ML-r²SCAN+rVV10 gives cubic MgSe(100)/tetragonal HfH₂(101) (remark: this method failed a lab check) a separation work of 0.93 J m⁻². ML-r²SCAN+rVV10 gives monoclinic V₂O₅(001)/orthorhombic Pd₇Se₄(010), fit 2 (remark: this method failed a lab check) a separation work of 0.69 J m⁻².